{"formula": "Sr2OTe(113) surface", "sg": "P4/nmm, No. 129", "case": "from the bulk band edges", "xc": "ML-r2SCAN", "ionization energy [eV]": 4.15}
{"formula": "Ti3B4Mo2O18(10-2) surface", "sg": "P21, No. 4", "case": "from the bulk band edges", "xc": "ML-r2SCAN", "ionization energy [eV]": 8.33}
{"formula": "Pb2In2S5", "sg": "Cmcm", "case": "(131) surface, from the bulk band edges", "xc": "ML-r2SCAN+rVV10", "ionization energy [eV]": 5.55}
{"formula": "Y5Si3N9(010) surface", "sg": "Cmce, No. 64", "case": "from the bulk band edges", "xc": "ML-r2SCAN", "ionization energy [eV]": 2.85}
{"formula": "gadolinium metaborate(100) surface", "sg": "P21/c, No. 14", "case": "from the bulk band edges", "xc": "ML-r2SCAN", "ionization energy [eV]": 7.10}
{"formula": "RbMgBr3", "sg": "Pnma", "case": "(101) surface, from the bulk band edges", "xc": "ML-HSE06", "ionization energy [eV]": 7.24}
{"formula": "Cd2Ge2AsP3(100) surface", "sg": "C2, No. 5", "case": "from the bulk band edges", "xc": "ML-HSE06", "ionization energy [eV]": 5.56}
{"formula": "BiSbO4", "sg": "Pnna", "case": "(101) surface, from the bulk band edges", "xc": "ML-HSE06", "ionization energy [eV]": 7.11}